glassy 75.9SiO2–17.1TiO2–7In2O3 (mol%); ML-r2SCAN+rVV10 (remark: a learned potential made the glass); formation energy -2.88 eV/atom